ML estimates for possibly hypothetical materials

Calculations on a-SiO2/a-HfO2 (oxide layer: 50% Tm + 50% Gd) with ML-r²SCAN (remark: a learned potential made the glass; this method failed a lab check; the HfO2 is largely crystalline) yield a Vth change of -0.346 V.
Calculations on a-SiO2/a-HfO2 (oxide layer: 50% Sc + 50% Te) with ML-r²SCAN (remark: a learned potential made the glass; this method failed a lab check; the HfO2 is largely crystalline) yield a Vth change of -0.478 V.
With ML-r²SCAN, we obtain for a-SiO2/a-HfO2 (oxide layer: 75% Ho + 25% Rb) (remark: a learned potential made the glass; this method failed a lab check; the HfO2 is largely crystalline) a Vth change of -0.762 V.
Calculations on amorphous SiO2/HfO2 with an oxide layer of 50% Sm and 50% V with ML-r²SCAN (remark: a learned potential made the glass; this method failed a lab check; the HfO2 is largely crystalline) yield a Vth change of -0.288 V.
Calculations on amorphous SiO2/HfO2 with an oxide layer of 50% Lu and 50% In with ML-r²SCAN (remark: a learned potential made the glass; this method failed a lab check; the HfO2 is largely crystalline) yield a Vth change of -0.173 V.
Calculations on amorphous SiO2/HfO2 with an oxide layer of 75% Gd and 25% As with ML-r²SCAN (remark: a learned potential made the glass; this method failed a lab check; the HfO2 is largely crystalline) yield a Vth change of -0.426 V.
With ML-r²SCAN, we obtain for a-SiO2/a-HfO2 (oxide layer: 75% Ge + 25% Eu) (remark: a learned potential made the glass; this method failed a lab check; the HfO2 is largely crystalline) a Vth change of -0.176 V.
With ML-r²SCAN, we obtain for a-SiO2/a-HfO2 (oxide layer: 75% Al + 25% Y) (remark: a learned potential made the glass; this method failed a lab check; the HfO2 is largely crystalline) a Vth change of -0.021 V.